We used a machine-learned model to estimate what the named method would give for every value below; these are not calculations or measurements. Some random noise has been added.

Applied to a pair made of a Zn vacancy and Re incorporated on the In sublattice in InGaZnO$_4$ (P2/m, an ordered alloy), surrogate hybrid DFT (HSE06) gives the binding energy (positive if they attract) (between neutral defects) as about 2.1 eV.
For a pair made of the Cu interstitial and a Pt atom occupying a Ge lattice site in α-quartz GeO<sub>2</sub> (P3<sub>1</sub>21, No. 152), the complex binding energy (isolated defects minus complex) for neutral pair from neutral constituents expected from surrogate hybrid DFT (HSE06) is 4.2 eV.
At the surrogate hybrid DFT (HSE06) level, the pair binding energy (neutral pair from neutral constituents, positive means attraction) for Ge on Al's site next to interstitial Ni in α-Al2O3 (R-3c) is about 1.60 eV.
What does surrogate hybrid DFT (HSE06) give for the association energy for neutral defects (positive = bound) of a pair made of niobium on the boron site and bismuth on the boron site in h-boron nitride (No. 194)? 1.9 eV.
For the Zn–vacancy complex (Zn(i)–V(Te)) in ZnTe, the surrogate hybrid DFT (HSE06) Eb (positive means attraction) for neutral defects is about 2.0 eV.
The binding energy of the complex (positive = bound) for neutral defects obtained with surrogate hybrid DFT (HSE06) for a defect pair of a N substitutional on O and an Y substitutional on Sr in antiferrodistortive SrTiO$_{3}$ is about 2.6 eV.
Question: For a single zinc adatom adjacent to substitutional beryllium on the Mo site in ML MoSe2, what is the pair binding energy (neutral charge states, negative if unbound) in surrogate hybrid DFT (HSE06)? Answer: about 2.7 eV.
The surrogate hybrid DFT (HSE06) result for the binding energy of the complex (energy released on pairing) for neutral defects of the (Hf<sub>i</sub>–Hf<sub>i</sub>) defect complex in 4H-silicon carbide (P6<sub>3</sub>mc) is 2.2 eV.
Within the surrogate hybrid DFT (HSE06) approximation, the E_bind (energy cost of separating the pair) for neutral pair from neutral constituents for a complex of germanium on the indium site and vanadium on the indium site in cubic In₂O₃ takes the value -0.49 eV.
In the surrogate hybrid DFT (HSE06) description of a complex of a substitutional bromine impurity at the oxygen site and a missing oxygen atom in α-quartz GeO<sub>2</sub> (P3<sub>1</sub>21), the E<sub>b</sub> for neutral pair from neutral constituents (> 0 is attractive) is 1.15 eV.
Evaluating the binding energy (positive if they attract) (between neutral defects) for Fe on Sr's site next to P on Sr's site in tetragonal SrTiO3 (I4/mcm) with surrogate hybrid DFT (HSE06) gives 0.4 eV.
Checked the surrogate hybrid DFT (HSE06) Eb (energy released on pairing) for neutral defects for a pair made of a manganese substitutional and an indium substitutional in cubic diamond (carbon) and got 2.4 eV.
In the case of an In_Ca-O_F pair in calcium fluoride (CaF₂) (Fm-3m, no. 225), the pair binding energy (isolated defects minus complex) for neutral pair from neutral constituents from surrogate hybrid DFT (HSE06) is about 5.91 eV.
The short answer is that the surrogate hybrid DFT (HSE06) pair stabilization energy (energy saved by combining two neutral defects into a neutral complex) for the nearest-neighbour configuration of an added zirconium atom on top of the layer and the silver adatom in ML WS2 is 2.35 eV.
The surrogate hybrid DFT (HSE06) data give the Eb (neutral pair from neutral constituents, positive if bound) for the complex formed by a Ge-on-Zn substitution and Pt in an interstitial position in zincblende ZnS as 2.1 eV.
The surrogate hybrid DFT (HSE06) data give the binding energy (positive = bound) for neutral pair from neutral constituents for an As–Au defect pair (As<sub>Zn</sub>–Au<sub>i</sub>) in ZnSe as 2.05 eV.
As for Li_Ga-Co_Ga in gallium antimonide-I, the binding energy (positive if they attract) (between neutral defects) with surrogate hybrid DFT (HSE06) comes out at 0.86 eV.
